These calculated values have been blurred a little, so none is exact.

Our approximate hybrid DFT (HSE06) estimate of the pairing energy for EF = Ev + Eg/2 (positive means attraction) for the Se_S–V_Mo complex in 2H-moly disulfide (P6₃/mmc, hexagonal) is about 0.1 eV.
In the approximate hybrid DFT (HSE06) description of the Cd–vacancy pair moving on the Zn sublattice in zinc blende ZnSe (q = -2), the barrier to long-range migration in three dimensions is 0.9 eV.
In this work, the trap level Et − Ev (-1/-2) for W on Hf's site next to a vacancy of O in monoclinic HfO2 (P21/c) at the approximate hybrid DFT (HSE06) level is 5.1 eV.
Approximate DFT (r2SCAN) predicts the energy of vacancy formation for the Ag–vacancy pair moving on the Ti sublattice in hcp titanium to be about 2.6 eV.
With the approximate hybrid DFT (HSE06) functional, the pairing energy for neutral pair from neutral constituents (positive means attraction) for the Cᵢ–Oᵢ complex in 4H-carborundum works out to 2.4 eV.
Going by approximate DFT (r2SCAN), the Eb(sol–vac) (attraction positive) for Ga migration by the vacancy mechanism in Ir (Fm-3m, fcc, on Ir's site, paired with a vacancy of Ir) should be about 0.15 eV.
Question: For Hf₅Sn₃ deposited on gallium nitride (000-1) (remark: this method failed its lab check), what is the n-type barrier height in approximate r²SCAN with HSE06 band edges? Answer: about 1.51 eV.
If approximate DFT (r2SCAN) is used for Mn migration by the interstitial mechanism in YOF (R-3m, rhombohedral, charge +3, unpaired electrons: 4) (remark: r2SCAN's barrier changed by +0.32 eV from the smaller supercell to the larger, so it may not be converged in the cell's size; In r2SCAN a form with the displaced host atom further from the guest, or the host further rearranged, lies up to 0.4 eV below the lowest compact form; In r2SCAN the search met a form with two or more host atoms on other elements' sites, 2.9 eV under the path's top; The r2SCAN search in 96 sites also met a path whose top is at only about 2.0 eV; The lowest form's or the saddle's largest moves, in the smaller cell and then in HSE06, add up to over 0.8 Å, so HSE06's value is less sure), the resulting upper limit on E_mig for 3D diffusion is about 4.11 eV.
Note on BN on PdSe2 (remark: this method failed a lab check: barrier for holes): valence band discontinuity ΔEv (positive if higher in the bottom layer) with approximate r²SCAN+rVV10 with HSE06 band edges is about 1.19 eV.
Approximate r²SCAN with HSE06 band edges predicts the n-type barrier height for Cr₃Ge deposited on aluminum antimonide (110) (remark: this method failed its lab check) to be 0.39 eV.
Applied to an amorphous Ti₀.₃₃(Si,Ge)0.67 contact to Si₀.₅Ge₀.₅ (sample 2) with one Ge atom in the film (site 1, coordinated to 1 Ti and 4 Ge) replaced by Sb, approximate HSE06 with spin–orbit coupling gives the bulk-to-site segregation energy as -1.0 eV.
The predicted conduction band discontinuity ΔEc (positive if higher in the film) for R-3 MgPdF6(01-12) on Fddd RuAl2(001), using approximate r²SCAN+rVV10 with HSE06 band edges, is about 0.58 eV.
If you need the bulk-to-site segregation energy for the Se-doped a-Ti₀.₅₀Si₀.₅₀/Si contact (wide sample 4, dopant on Si site 2 in the film, next to 5 Ti + 2 Si), approximate HSE06 with spin–orbit coupling gives about -1.59 eV.
Within approximate DFT (r2SCAN), the interface segregation energy with respect to a bulk-like site in GaSb for P in place of Sb at the interface of InAs on GaSb(001) (0.66×10¹⁴ per cm²) comes to about -0.14 eV.
If you need the lowest energy found at a separation of 3.97 Å relative to the nearest-neighbor pair (charge state 0) for the C_As–Si_B complex in zinc blende boron monoarsenide, approximate DFT (r2SCAN) gives about 0.9 eV.
Note on the interface of Si₁₋ₓSnₓ (x = 0.0625) with Si₁₋ₓGeₓ (x = 0.25), (110) orientation, at the in-plane lattice constant of Si: valence band discontinuity ΔEv (positive if higher in the first layer) with approximate HSE06 with spin–orbit coupling is about 0.1 eV.
